Machine-learned estimates follow: all values approximate what the named method would give, and none is a calculation or measurement. Some random noise has been added.

The binding energy (positive if they attract) (between neutral defects) that ML-hybrid DFT (HSE06) assigns to Y on Al's site next to interstitial Pt in rhombohedral LaAlO3 (R-3c) is about 1.0 eV.
For the pair binding energy for neutral defects (positive if bound) for Sb on Al's site next to Sb on O's site in α-Al2O3 (R-3c), the ML-hybrid DFT (HSE06) value is 4.9 eV.
The ML-hybrid DFT (HSE06) number for the defect-pair binding energy of a complex of the Sc adatom and a single C atom replacing Mo at nearest-neighbour separation in single-layer MoS2 (remark: all defects neutral) is 5.24 eV.
For a nearest-neighbor C_Cd–V_Cd pair in cubic cadmium(II) telluride, the binding energy E_b (neutral defects, energy released on pairing) expected from ML-hybrid DFT (HSE06) is 1.2 eV.
Property: pair binding energy (neutral pair from neutral constituents, isolated defects minus complex); system: H on O's site next to interstitial Ta in cubic Y2O3 (Ia-3); ML-hybrid DFT (HSE06) value: 1.1 eV.
ML-hybrid DFT (HSE06) predicts the Eb (energy released on pairing) for neutral pair from neutral constituents for the complex formed by a boron interstitial defect and bismuth at the selenium position (B_i–Bi_Se) in 2H-tungsten(IV) selenide to be 1.81 eV.
For a system consisting of substitutional sulfur on the oxygen site next to substitutional yttrium on the scandium site ($\mathrm{S_{O}}$–$\mathrm{Y_{Sc}}$) in C-type Sc$_{2}$O$_{3}$, the ML-hybrid DFT (HSE06) pairing energy (isolated defects minus complex) for neutral defects is 0.8 eV.
